Surrogate-model predictions

4H-silicon carbide [P6_3mc], Be–Li defect pair (Be_Si–Li_i) / ML-estimated HSE06 / association energy (Be_Si^- + Li_i^+ ⇌ (Be_Si–Li_i)^0, positive if bound): 1.46 eV
diamond cubic silicon, Sc–Li defect pair (Sc_Si–Li_i) / surrogate HSE06 / association energy (Sc_Si^- + Li_i^+ ⇌ (Sc_Si–Li_i)^0, positive if bound): 0.72 eV
monoclinic hafnium oxide [P2_1/c], As–Nb defect pair (As_Hf–Nb_Hf) / ML-estimated HSE06 / association energy (neutral pair from neutral constituents, positive if bound): 1.14 eV
α-Al2O3 [R-3c], P on Al's site next to Si on Al's site / estimated HSE06 / association energy (P_Al^2- + Si_Al^- ⇌ (P_Al–Si_Al)^3-, positive if bound): 1.79 eV